* antiperovskite Na₃OI, at 300 K: ML-r²SCAN+rVV10 specific-heat-weighted anharmonic phonon linewidth in percent of frequency 3.60
* MgBeGe₂P₄ in #82, at 300 K: ML-DFT (r2SCAN) specific-heat-weighted anharmonic phonon linewidth in percent of frequency 0.41
* CaBOF₃ in #14, at 300 K: ML-DFT (r2SCAN) specific-heat-weighted anharmonic phonon linewidth in percent of frequency 3.00
* VO(SbO4) in P21/c, at 300 K: ML-r²SCAN+rVV10 specific-heat-weighted anharmonic phonon linewidth in percent of frequency 1.64
* Hg₄Se₂SF₅ in #63, at 300 K: ML-r²SCAN+U specific-heat-weighted anharmonic phonon linewidth in percent of frequency 6.93
* Ca₂ErAlS₅ in #36, at 300 K: ML-r²SCAN+rVV10 specific-heat-weighted anharmonic phonon linewidth in percent of frequency 2.42
* RbScTe₂ in #194, at 300 K: ML-r²SCAN+rVV10 specific-heat-weighted anharmonic phonon linewidth in percent of frequency 1.79
* Ni₂TiO₄ in #62, at 300 K: ML-r²SCAN+U specific-heat-weighted anharmonic phonon linewidth in percent of frequency 1.60
* SrAl₄O₇ in #31, at 300 K: ML-DFT (r2SCAN) specific-heat-weighted anharmonic phonon linewidth in percent of frequency 3.37
* CdI₂ in #186, at 300 K: ML-r²SCAN+rVV10 specific-heat-weighted anharmonic phonon linewidth in percent of frequency 5.69
* SrTlF₄ in #140, at 300 K: ML-DFT (r2SCAN) specific-heat-weighted anharmonic phonon linewidth in percent of frequency 6.60
* BaIn₂Ga₂Te₇ in #5, at 300 K: ML-r²SCAN+rVV10 specific-heat-weighted anharmonic phonon linewidth in percent of frequency 3.27
* KDy₁₂Cu₃Si₄S₂₈ in #5, at 300 K: ML-r²SCAN+rVV10 specific-heat-weighted anharmonic phonon linewidth in percent of frequency 2.82
* Cs₄Dy₃BiSe₂S₆ in #166, at 300 K: ML-r²SCAN+rVV10 specific-heat-weighted anharmonic phonon linewidth in percent of frequency 2.07
* Y₄AlZnCu₃Te₁₀ in #6, at 300 K: ML-r²SCAN+rVV10 specific-heat-weighted anharmonic phonon linewidth in percent of frequency 3.74
* Sr3ZnTa2O9 in P-3m1, at 300 K: ML-DFT (r2SCAN) specific-heat-weighted anharmonic phonon linewidth in percent of frequency 4.54
* RuBiS in #14, at 300 K: ML-DFT (r2SCAN) specific-heat-weighted anharmonic phonon linewidth in percent of frequency 0.45
* Rb₂ZnSe₂ in #72, at 300 K: ML-r²SCAN+rVV10 specific-heat-weighted anharmonic phonon linewidth in percent of frequency 3.26
* Gd2Ge2O7 in Fd-3m, at 300 K: ML-DFT (r2SCAN) specific-heat-weighted anharmonic phonon linewidth in percent of frequency 2.35
* CuBe₂InSe₄ in #121, at 300 K: ML-DFT (r2SCAN) specific-heat-weighted anharmonic phonon linewidth in percent of frequency 0.94
* Sr₃Li₄Si₂Sb₃As₃ in #11, at 300 K: ML-DFT (r2SCAN) specific-heat-weighted anharmonic phonon linewidth in percent of frequency 2.63
* Ac₃NdAl₄O₁₂ in #6, at 300 K: ML-r²SCAN+U specific-heat-weighted anharmonic phonon linewidth in percent of frequency 2.03
* Sn₂HfTe₄ in #12, at 300 K: ML-r²SCAN+rVV10 specific-heat-weighted anharmonic phonon linewidth in percent of frequency 3.24
* K₂PdF₆ in #164, at 300 K: ML-DFT (r2SCAN) specific-heat-weighted anharmonic phonon linewidth in percent of frequency 6.69